Predictions of a model fitted to DFT for possibly hypothetical materials (not first-principles results):

ML-HSE06 on a learned potential's paths run on Y2S3 in #70, Vac_Y migration, ion charge: 3, path: the easiest finished: migration energy ΔEm = 1.32 eV
ML-r2SCAN+rVV10 run on Sn2MoWSe10 in #5 finished: bulk modulus K = 26.2 GPa
ML-DFT (r2SCAN) run on Rh2AuGeS4 in #121 finished: modulus of rigidity (G) = 28.9 GPa
ML-hybrid DFT (HSE06) run on Cu2B2O3I2 in #5 finished: formation energy from the elements = -1.43 eV/atom
ML-DFT (r2SCAN) run on Sc6FeS2 in #189 finished: unscreened plasma frequency = 1.84 eV
ML-DFT (r2SCAN) run on Pb24Sr11ScO36 in #25, (001) surface finished: γ_surf = 0.27 J m-2
ML-DFT (r2SCAN) run on LaCoIn5 in P4/mmm finished: unscreened plasma frequency = 4.01 eV
an ML model of a dielectric-dependent hybrid+SOC run on La0.5Bi0.5Ga0.75Sc0.25O3/PbSn0.25Ti0.75O3 on a (001) CaHfO3 substrate (remark: this method failed a lab check) finished: band offset CBM(PbSn0.25Ti0.75O3) − CBM(La0.5Bi0.5Ga0.75Sc0.25O3) = -1.18 eV
ML-DFT (r2SCAN) run on Hf2S in #164 finished: bulk resistivity at room temperature = 22.9 uOhm cm
ML-DFT-PBEsol run on ScCuAg2 in I-4m2, (112) surface finished: work function φ = 4.04 eV
ML-r2SCAN with HSE06's shift run on amorphous Ge0.5Ga0.34P0.16 (remark: a learned potential made the glass; this method failed a lab check) finished: estimated E_Tauc = 0.88 eV
ML-r2SCAN+U run on Mg2CoTa2O8 in #15 (remark: without LO-TO splitting) finished: highest Γ-point phonon frequency = 845 1/cm
ML-r2SCAN+rVV10 run on Ag8Cu8Zn8Pd7MoSe32 in #82 finished: estimated band gap = 0.00 eV
ML-r2SCAN+rVV10 run on rhombohedral Ba3V2O8(0001)/orthorhombic MgNb2O6(100) interface (remark: this method failed a lab check) finished: work of separation = 1.89 J m-2
ML-DFT (r2SCAN) run on Na2La2MgZnTe4 in #6 finished: estimated band gap = 0.00 eV
ML-DFT (r2SCAN) run on amorphous Si59Ta41 oxynitride with 12% N (remark: a learned potential made the glass) finished: formation energy per atom = -2.65 eV/atom